Surrogate-model predictions

* ceria (CeO₂), scandium-for-cerium substitution adjacent to an interstitial lithium atom (Sc_Ce–Liᵢ): ML-predicted HSE (remark: shallow levels aren't counted) transition level above valence band (+1/0) 0.76 eV
* cubic BN, lanthanum-for-boron substitution adjacent to an interstitial nickel atom (La_B–Niᵢ): estimated HSE (remark: shallow levels aren't counted) transition level above valence band (+1/0) 3.2 eV
* monoclinic HfO₂, aluminum-for-hafnium substitution adjacent to an interstitial vanadium atom: ML-predicted HSE (remark: shallow levels aren't counted) transition level above valence band (0/-1) 4.4 eV
* theta-Al2O3 [C2/m], C on O's site next to a vacancy of Al: surrogate HSE binding energy (positive if they attract) (C_O(+3) + v_Al(-1) → C_O–v_Al(+2)) 6.93 eV
* diamond cubic Si [Fd-3m], interstitial C next to interstitial Mn: surrogate HSE binding energy (positive if they attract) (C_i(0) + Mn_i(0) → C_i–Mn_i(0)) 2.25 eV
* ZnSe, vacancy-mediated yttrium diffusion on the zinc sublattice, q=-1: ML-r²SCAN migration barrier 1.62 eV
* 2H-MoS₂ [P6₃/mmc, #194], interstitial beryllium atom adjacent to an interstitial oxygen atom (Beᵢ–Oᵢ): ML-predicted HSE binding energy (positive if they attract) (Fermi level at the conduction band's bottom) 0.39 eV
* Si2N2O [Cmc21], Sn on Si's site next to a vacancy of N: ML-HSE (remark: shallow levels aren't counted) transition level above valence band (+1/0) 2.85 eV
* α-quartz GeO₂, copper-for-germanium substitution adjacent to an interstitial iron atom (Cu_Ge–Feᵢ): ML-HSE binding energy (positive if they attract) (between neutral defects) 5.53 eV
* ZnGaInO₄ [P2/m, #10], magnesium-for-indium substitution adjacent to a sodium-for-gallium substitution (MgIn–NaGa), ordered alloy: ML-estimated HSE binding energy (positive if they attract) (Mg_In(-1) + Na_Ga(0) → Mg_In–Na_Ga(-1)) 0.35 eV
* anatase (TiO₂), fluorine-for-oxygen substitution adjacent to a tellurium-for-oxygen substitution (FO–TeO): ML-HSE binding energy (positive if they attract) (F_O(+1) + Te_O(+2) → F_O–Te_O(+3)) 0.07 eV
* beta-Si₃N₄, gallium-for-silicon substitution adjacent to a germanium-for-silicon substitution (GaSi–GeSi): surrogate HSE binding energy (positive if they attract) (Ga_Si(-1) + Ge_Si(-2) → Ga_Si–Ge_Si(-3)) -0.85 eV
* ZrSiO4 [I41/amd], Mn on Si's site next to a vacancy of Zr: ML-HSE binding energy (positive if they attract) (Mn_Si(-1) + v_Zr(-4) → Mn_Si–v_Zr(-5)) -0.83 eV
* InP, boron-for-indium substitution adjacent to a gallium-for-phosphorus substitution (BIn–GaP): estimated HSE binding energy (positive if they attract) (B_In(0) + Ga_P(-2) → B_In–Ga_P(-2)) 0.35 eV
* rutile SnO₂ [P4₂/mnm, #136], calcium-for-tin substitution adjacent to a sulfur-for-oxygen substitution (CaSn–SO): ML-estimated HSE (remark: shallow levels aren't counted) transition level above valence band (+4/+2) 1.25 eV
* ordered Hf₀.₅Zr₀.₅O₂ [Pc, #7], boron-for-zirconium substitution adjacent to an interstitial carbon atom (B_Zr–Cᵢ), ordered alloy: ML-HSE (remark: shallow levels aren't counted) transition level above valence band (+3/+1) 3.16 eV
* 4H-SiC [P6₃mc, #186], cadmium-for-silicon substitution adjacent to an interstitial fluorine atom (Cd_Si–Fᵢ): estimated HSE (remark: shallow levels aren't counted) transition level above valence band (+1/0) 0.31 eV
* hafnon (HfSiO₄), sodium-for-hafnium substitution adjacent to an antimony-for-silicon substitution (NaHf–SbSi): estimated HSE binding energy (positive if they attract) (Na_Hf(-3) + Sb_Si(+1) → Na_Hf–Sb_Si(-2)) 1.3 eV
* α-quartz SiO₂, selenium-for-oxygen substitution adjacent to a zirconium-for-silicon substitution (SeO–ZrSi): ML-estimated HSE (remark: shallow levels aren't counted) transition level above valence band (+2/+1) 1.37 eV
* GaP [F-43m], Ge migration by the interstitial mechanism, zinc-blende, charge 0: surrogate r²SCAN migration barrier 0.76 eV
* CuAu-type In₀.₅Ga₀.₅As, chlorine-for-arsenic substitution adjacent to a vacancy on the gallium sublattice (ClAs–VGa), ordered alloy: surrogate HSE (remark: shallow levels aren't counted) transition level above valence band (0/-1) 0.14 eV
* GaN, tin-for-gallium substitution adjacent to an interstitial manganese atom (Sn_Ga–Mnᵢ): estimated HSE binding energy (positive if they attract) (Sn_Ga(+1) + Mn_i(+1) → Sn_Ga–Mn_i(+2)) -0.5 eV
* C [Fd-3m], vanadium migration by the interstitial mechanism, diamond-cubic, charge +2: estimated r²SCAN migration barrier 2.4 eV
* tetragonal SnO, strontium-for-tin substitution adjacent to an interstitial carbon atom (Sr_Sn–Cᵢ): estimated HSE binding energy (positive if they attract) (between neutral defects) 0.28 eV